Estimates for ideal, clean interfaces

CoB(001)/Na$_2$Te(111) was studied in ML-estimated r2SCAN+rVV10 (remark: this method failed a lab check: work of separation), where its work of interfacial separation equals 0.84 J/m2. TaB(001)/CuS(0001) was studied in ML-estimated r2SCAN+rVV10, where its work of interfacial separation equals 3.03 J/m2. Within ML-estimated r2SCAN+rVV10, WTe$_2$(001)/SnSe(100) (Pnma) (remark: this method failed a lab check: work of separation) is found to have a work of interfacial separation of 0.35 J/m2. Re(0001)/SiO$_2$(100) (rutile structure) was studied in ML-estimated r2SCAN+rVV10 (remark: this method failed a lab check: a work of adhesion's change between two substrates), where its work of separation (WoS) equals 0.48 J/m2. Within ML-estimated r2SCAN+rVV10, YB$_4$(110)/Pt$_2$Si(101) is found to have a work of interfacial separation of 3.22 J/m2. Within ML-estimated r2SCAN+rVV10, CaPtO$_3$(110)/BaMgF$_4$(010) is found to have a work of interfacial separation of 0.91 J/m2. Cu(100)/MoP(10-11) was studied in ML-estimated r2SCAN+rVV10, where its work of interfacial separation equals 3.3 J/m2. MgTe(10-10)/Ba$_3$P$_4$(010) was studied in ML-estimated r2SCAN+rVV10, where its work of interfacial separation equals 0.79 J/m2. Within ML-estimated r2SCAN+rVV10, AlTi$_4$N$_3$(0001)/Li$_3$Sb(111) (remark: this method failed a lab check: work of separation) is found to have a work of interfacial separation of 1.56 J/m2. Y(0001)/Ti$_5$Si$_3$(10−10) (Mn5Si3 structure) was studied in ML-estimated r2SCAN+rVV10 (remark: this method has passed no lab check, and failed one on pairs that react), where its work of separation (WoS) equals 3.05 J/m2. MoC(10-10)/CoB(210) was studied in ML-estimated r2SCAN+rVV10, where its work of interfacial separation equals 4.6 J/m2. P63/mmc Nb4AlC3(0001) on Pm-3m TaIr3(100) was studied in ML-estimated r2SCAN+rVV10, where its work of interfacial separation equals 6.23 J/m2. Within ML-estimated r2SCAN+rVV10, TiGa$_3$(101)/Sc$_2$O$_2$S(0001) (remark: this method failed a lab check: work of separation) is found to have a work of interfacial separation of 0.68 J/m2. LaS(100)/MoSe$_2$(0001) was studied in ML-estimated r2SCAN+rVV10 (remark: this method failed a lab check: work of separation), where its work of interfacial separation equals 0.84 J/m2. R-3m BaTiF6(01-12) on R-3m RbYS2(11-20) was studied in ML-estimated r2SCAN+rVV10, where its work of interfacial separation equals 0.56 J/m2. Within ML-estimated r2SCAN+rVV10, V$_2$GaC(0001)/Ru$_7$B$_3$(0001) is found to have a work of interfacial separation of 6.03 J/m2. Within ML-estimated r2SCAN+rVV10, Zr$_3$Te(100)/hexagonal NbN(10-10) is found to have a work of interfacial separation of 2.8 J/m2. cubic PbTiO$_3$(110)/trigonal Si$_3$N$_4$(10-10) was studied in ML-estimated r2SCAN+rVV10, where its work of interfacial separation equals 3.22 J/m2. Within ML-estimated r2SCAN+rVV10, YAg(111)/FeAs$_2$(010) (remark: this method failed a lab check: work of separation) is found to have a work of interfacial separation of 3.01 J/m2. Cu$_2$SnTe$_3$(010)/RbSmSe$_2$(0001) was studied in ML-estimated r2SCAN+rVV10 (remark: this method failed a lab check: work of separation), where its work of interfacial separation equals 0.27 J/m2. Within ML-estimated r2SCAN+rVV10, P213 PtAl(100) on C2/m NbAs2(20-1) is found to have a work of interfacial separation of 2.05 J/m2. Within ML-estimated r2SCAN+rVV10, AuSn$_4$(010)/MgSb$_2$O$_6$(100) (remark: this method failed a lab check: work of separation) is found to have a work of interfacial separation of 1.1 J/m2. Y$_3$Ge$_4$(001)/PtIn$_2$(111) was studied in ML-estimated r2SCAN+rVV10, where its work of interfacial separation equals 1.69 J/m2. Pm-3n Cr3Si(100) on R-3m Sb(0001) was studied in ML-estimated r2SCAN+rVV10, where its work of interfacial separation equals 2.04 J/m2. Within ML-estimated r2SCAN+rVV10, La(111)/BeO(10−10) (wurtzite structure) (remark: this method failed a lab check: a work of adhesion's change between two substrates) is found to have a work of separation (WoS) of 0.85 J/m2. Pnma Nb2C(100) on Cmcm CaAg(001) was studied in ML-estimated r2SCAN+rVV10, where its work of interfacial separation equals 2.17 J/m2. Within ML-estimated r2SCAN+rVV10, Pt(100)/YNi$_2$(111) is found to have a work of interfacial separation of 4.68 J/m2. Within ML-estimated r2SCAN+rVV10, Pt(001)/PbF$_2$(111) (fluorite structure) (remark: this method failed a lab check: a work of adhesion's change between two substrates) is found to have a work of separation (WoS) of 0.85 J/m2. Within ML-estimated r2SCAN+rVV10, NbIr$_3$(111)/Ta$_2$C(0001) is found to have a work of interfacial separation of 6.08 J/m2. Within ML-estimated r2SCAN+rVV10, Zr$_3$Ge(100)/Zr$_5$Te$_4$(100) is found to have a work of interfacial separation of 1.62 J/m2. Within ML-estimated r2SCAN+rVV10, SrNiF$_6$(11-20)/SrS(100) is found to have a work of interfacial separation of 1.06 J/m2. Within ML-estimated r2SCAN+rVV10, CuAu(110)/TiGe$_2$(010) is found to have a work of interfacial separation of 2.36 J/m2.